Q: What does ML-DFT (r2SCAN) give for Sr2ScOsO6 (P21, no. 4) (temperature: 300 K)?
A: The coherences' conductivity κC as a percentage of total lattice thermal conductivity is 11.6.